Properties predicted by machine learning for possibly hypothetical materials.

ML-r²SCAN+rVV10 predicts that the Zn(0001)–rock salt-type NbN(001) interface (remark: this method failed a lab check) has an ideal work of separation (W_sep) of 1.3 J/m2.
ML-r²SCAN+rVV10 gives the Ta(110)–B-ended CuAl2-type W2B(001) interface (remark: this method failed a lab check) an ideal work of separation (W_sep) of 5.6 J/m2.
ML-r²SCAN+rVV10 gives Pb(001) on NaF(110) (rock salt structure) (remark: this method failed a lab check) an ideal work of separation (W_sep) of 0.3 J/m2.
ML-r²SCAN+rVV10 predicts that the Mg(0001)–SiO2(111) (α-cristobalite type) interface (remark: this method failed a lab check) has an ideal work of separation (W_sep) of 0.7 J/m2.